Machine-learning estimates, not calculations

Task: estimate the ML-predicted r2SCAN+rVV10 result for Bi (0001) on Al-terminated 211 MAX-type Ti2AlC (0001) (remark: this method has passed no lab check, and failed one on pairs that react).
Answer: ideal work of separation (W_sep) 0.8 J/m2